Surrogate-model predictions

{"compound": "HZO (HfZrO4)", "space_group": "No. 7", "system": "defect pair of antisite Hf on the Zr sublattice and the Zr vacancy, alloy with ordered site occupancy", "method": "ML-estimated hybrid DFT (HSE06)", "E_bind for neutral defects (> 0 is attractive) [eV]": 0.12}
{"compound": "c-boron nitride", "system": "defect pair of a Nb dopant on a B site and a Nb dopant on a B site", "method": "ML-predicted hybrid DFT (HSE06)", "E_bind for neutral defects (> 0 is attractive) [eV]": 1.72}
{"compound": "β-Si3N4", "space_group": "P63/m", "system": "I on N's site next to Si on N's site", "method": "ML-predicted hybrid DFT (HSE06)", "E_bind for I_N^{0} + Si_N^{1-} -> (I_N–Si_N)^{1-} (> 0 is attractive) [eV]": 0.72}
{"compound": "zinc-blende ZnSe", "system": "defect pair of a Ga dopant on a Zn site and an interstitial C atom", "method": "ML-hybrid DFT (HSE06)", "E_bind for Ga_Zn^{1+} + C_i^{0} -> (Ga_Zn–C_i)^{1+} (> 0 is attractive) [eV]": 0.37}
{"compound": "zinc-blende GaSb", "space_group": "F-43m", "system": "Sr on Ga's site next to interstitial Co", "method": "ML-estimated hybrid DFT (HSE06)", "E_bind for n-type limit, EF = Ec (> 0 is attractive) [eV]": 0.4}
{"compound": "diamond cubic silicon", "space_group": "No. 227", "system": "defect pair of a substitutional Mg dopant and a Si self-interstitial", "method": "ML-estimated hybrid DFT (HSE06)", "E_bind for neutral defects (> 0 is attractive) [eV]": 3.69}
{"compound": "zinc-blende cadmium telluride", "space_group": "No. 216", "system": "defect pair of an As dopant on a Te site and a N dopant on a Te site", "method": "surrogate hybrid DFT (HSE06)", "E_bind for As_Te^{1-} + N_Te^{1-} -> (As_Te–N_Te)^{2-} (> 0 is attractive) [eV]": -0.17}
{"compound": "carbon (C)", "space_group": "No. 227", "system": "defect pair of a substitutional Be dopant and a substitutional In dopant", "method": "ML-estimated hybrid DFT (HSE06)", "E_bind for n-type limit, EF = Ec (> 0 is attractive) [eV]": -1.88}
{"compound": "w-aluminum nitride", "system": "defect pair of a Ge dopant on an Al site and an interstitial Na atom", "method": "estimated hybrid DFT (HSE06)", "E_bind for Ge_Al^{1-} + Na_i^{1-} -> (Ge_Al–Na_i)^{2-} (> 0 is attractive) [eV]": 1.26}
{"compound": "CuAu-type InGaAs2", "system": "defect pair of a Sn dopant on an In site and a Sr dopant on a Ga site, alloy with ordered site occupancy", "method": "estimated hybrid DFT (HSE06)", "E_bind for p-type limit, EF = Ev (> 0 is attractive) [eV]": 0.3}
{"compound": "rutile germania", "space_group": "No. 136", "system": "defect pair of a B dopant on a Ge site and a Sc dopant on a Ge site", "method": "surrogate hybrid DFT (HSE06)", "E_bind for B_Ge^{0} + Sc_Ge^{1+} -> (B_Ge–Sc_Ge)^{1+} (> 0 is attractive) [eV]": 1.35}
{"compound": "beta-gallium(III) oxide", "system": "defect pair of a Be dopant on a Ga site and a Sr dopant on a Ga site", "method": "ML-estimated hybrid DFT (HSE06)", "E_bind for Be_Ga^{0} + Sr_Ga^{1-} -> (Be_Ga–Sr_Ga)^{1-} (> 0 is attractive) [eV]": 0.68}